Al1 Ca12 Ga7 Mg8 (P-1) by ML-r²SCAN -> imaginary part of the interband dielectric function at 1 eV 40
Mg2CoGa3 (P63/mmc) by ML-r²SCAN -> imaginary part of the interband dielectric function at 1 eV 34
Mn5NiRh6 (Immm) by ML-r²SCAN -> imaginary part of the interband dielectric function at 1 eV 42
Ir6 Ni1 Pt1 Y8 (P-3m1) by ML-r²SCAN -> imaginary part of the interband dielectric function at 1 eV 40
HfZr6N4 (Cmcm) by ML-r²SCAN -> imaginary part of the interband dielectric function at 1 eV 33
Sc2MgNi (P-6m2) by ML-r²SCAN -> imaginary part of the interband dielectric function at 1 eV 31
Zr2Mn3Al5Ni6 (P63/mmc) by ML-r²SCAN -> imaginary part of the interband dielectric function at 1 eV 38
Ag1 In3 Sn4 Y2 (P-4m2) by ML-r²SCAN -> imaginary part of the interband dielectric function at 1 eV 54
Au7 Ga1 (Fm-3m) by ML-r²SCAN -> imaginary part of the interband dielectric function at 1 eV 30
Cu3 Ge1 Se4 (Pmn2_1) by ML-r²SCAN -> imaginary part of the interband dielectric function at 1 eV 3.6
Ag12 Ga1 Pd3 (P4/mmm) by ML-r²SCAN -> imaginary part of the interband dielectric function at 1 eV 15
Ni3Ge (Pbcm) by ML-r²SCAN -> imaginary part of the interband dielectric function at 1 eV 47
Y2ScZn3 (P4/mmm) by ML-r²SCAN -> imaginary part of the interband dielectric function at 1 eV 11
ScIrPt2 (Cmmm) by ML-r²SCAN -> imaginary part of the interband dielectric function at 1 eV 33
Au2 Ba11 P2 Pd5 (I4/mcm) by ML-r²SCAN -> imaginary part of the interband dielectric function at 1 eV 14
Cu1 Ir2 Pt1 (R3m) by ML-r²SCAN -> imaginary part of the interband dielectric function at 1 eV 69